* amorphous Hf67Zr18Si15 oxide: ML-r2SCAN with HSE06's shift (remark: a learned potential made the glass; this method failed a lab check) estimated optical band gap (Tauc) 5.45 eV
* Pb(001) on SrF2(111) (fluorite structure): ML-r2SCAN+rVV10 (remark: this method failed a lab check) work of interfacial separation per unit area 0.26 J/m^2
* film of Mo(110) (Im-3m) on MnO(100) (Fm-3m): ML-r2SCAN+rVV10 with HSE06 band edges (remark: this method failed a lab check) n-type barrier height 1.04 eV
* BaGa<sub>2</sub>Ge<sub>2</sub> (P-3m1, no. 164), Ge–Ga exchange defect, charge: 0: ML-DFT-r2SCAN energy cost of swapping two nearby atoms 0.62 eV
* C<sub>10</sub>H<sub>13</sub>ClN<sub>2</sub>O<sub>4</sub> (P2<sub>1</sub>, no. 4): ML-r2SCAN+rVV10 effective mass of a hole (m*<sub>h</sub>) 8.7 m0
* MgHf(BO<sub>3</sub>)<sub>2</sub>(10-17) slab (R-3, no. 148): ML-r2SCAN+rVV10 surface energy per unit area 1.28 J/m^2
* Cu<sub>3</sub>Ti/a-HfO<sub>2</sub>, with 2 O/nm² at the interface: ML-DFT-r2SCAN (remark: a learned potential made the glass) W<sub>sep</sub> (unrelaxed) 3.18 J/m^2
* In<sub>0.3125</sub>Ga<sub>0.6875</sub>As<sub>0.1875</sub>Sb<sub>0.8125</sub>/InAs grown on InAs(001): ML-HSE06 with spin–orbit coupling (remark: this method failed a lab check) VBM of In<sub>0.3125</sub>Ga<sub>0.6875</sub>As<sub>0.1875</sub>Sb<sub>0.8125</sub> relative to InAs 0.59 eV
* SrZr0.75Sn0.25O3/KNbO3 on BaSnO3(001): an ML model of a dielectric-dependent hybrid with spin–orbit coupling (remark: this method failed a lab check) CBM of KNbO<sub>3</sub> relative to SrZr<sub>0.75</sub>Sn<sub>0.25</sub>O<sub>3</sub> -2.82 eV
* NiIr<sub>3</sub>(001) slab (P4/mmm, no. 123): ML-DFT-r2SCAN E<sub>vac</sub> − E<sub>F</sub> 4.94 eV
* RbGaSe<sub>3</sub> (P2<sub>1</sub>/c, no. 14), Pt in an interstitial position: ML-DFT-HSE06 (remark: further charges may be stable) charge-state transition level (0/-) referenced to the VBM 1.70 eV
* BiOI(001) (P4/nmm) deposited on CdZnTe<sub>2</sub>(100) (P-4m2) [zincblende (110)]: ML-r2SCAN+rVV10 (remark: this method failed a lab check) interface separation energy 0.17 J/m^2
* Sc6Sb2N5 (P63/mmc): ML-r2SCAN+rVV10 incompressibility 141 GPa
* ScSb<sub>3</sub>Te<sub>6</sub> (R-3m, no. 166), Sn substitutional on Sb: an ML model of the study of a defect (r2SCAN+rVV10, against HSE06's band edges) (remark: further charges may be stable) defect formation energy for a midgap Fermi level, minimized over the allowed atomic chemical potentials -0.08 eV
* CaF<sub>2</sub>(111) (Fm-3m)/CaMg<sub>2</sub>As<sub>2</sub>(10-11) (P-3m1) interface: ML-r2SCAN+rVV10 with HSE06 band edges VBM of CaF<sub>2</sub> relative to CaMg<sub>2</sub>As<sub>2</sub> -6.30 eV
* Ba3RuO6 (I4/m): ML-DFT-HSE06 estimated bandgap 1.17 eV